Surrogate-model predictions for known or invented materials (not simulated directly)

formula, space group, functional, formation energy per atom [eV per atom]
trigonal In2Sc4C3, P-3m1, ML-DFT (r2SCAN), -0.6